Machine-learning estimates, not calculations

{"compound": "P6/mmm La10Si8O3(10-10)/Pnma PtSi(011) interface", "method": "ML-r2SCAN+rVV10", "W_sep [J/m2]": 2.43}
{"compound": "Pm-3m Ti3InN(111) on Fm-3m Co(100)", "method": "ML-r2SCAN+rVV10", "W_sep [J/m2]": 4.6}
{"compound": "Cmcm LaRh(010)/P63/mmc Zr3Al3C5(0001) interface", "method": "ML-r2SCAN+rVV10", "W_sep [J/m2]": 2.1}
{"compound": "Ba(110)/NbC(001)", "method": "ML-r2SCAN+rVV10", "remark": "this method has passed no lab check, and failed one on pairs that react", "W_sep [J/m2]": 1.32}
{"compound": "P63/mmc SrCuAs(0001)/Cmc21 BaZnF4(110) interface", "method": "ML-r2SCAN+rVV10", "W_sep [J/m2]": 1.21}
{"compound": "P4/mmm MnIr(112)/P63/mmc Mg(0001) interface", "method": "ML-r2SCAN+rVV10", "W_sep [J/m2]": 2.94}
{"compound": "F-43m AlSb(110)/Fm-3m Xe(111) interface", "method": "ML-r2SCAN+rVV10", "W_sep [J/m2]": 0.15}
{"compound": "Fm-3m K2PtCl6(110)/R-3m NaYS2(0001) interface", "method": "ML-r2SCAN+rVV10", "W_sep [J/m2]": 0.35}
{"compound": "Fm-3m NiSi2(110) on Cmc21 K2Se3(100)", "method": "ML-r2SCAN+rVV10", "remark": "this method failed a lab check: work of separation", "W_sep [J/m2]": 0.76}
{"compound": "P63/mmc Nd(0001)/P-1 Fe3Al2Si3(001) interface", "method": "ML-r2SCAN+rVV10", "remark": "this method failed a lab check: work of separation", "W_sep [J/m2]": 2.99}
{"compound": "I-42d MgSiAs2(001)/I41/a BaWO4(001) interface", "method": "ML-r2SCAN+rVV10", "W_sep [J/m2]": 0.85}
{"compound": "Cmcm HfSi2(021)/Fm-3m Al(111) interface", "method": "ML-r2SCAN+rVV10", "W_sep [J/m2]": 2}
{"compound": "Pnma Ni2Ge(100)/Fm-3m Cs2ZrCl6(100) interface", "method": "ML-r2SCAN+rVV10", "remark": "this method failed a lab check: work of separation", "W_sep [J/m2]": 0.44}
{"compound": "Cu3Au(111)/NbN(001)", "method": "ML-r2SCAN+rVV10", "remark": "this method has passed no lab check, and failed one on pairs that react", "W_sep [J/m2]": 1.9}
{"compound": "Pm-3n V3Si(110)/Pm-3m Ni3Si(100) interface", "method": "ML-r2SCAN+rVV10", "W_sep [J/m2]": 5.14}
{"compound": "Pm-3m PrHg(111)/I4/m Ti5Se4(100) interface", "method": "ML-r2SCAN+rVV10", "W_sep [J/m2]": 1.43}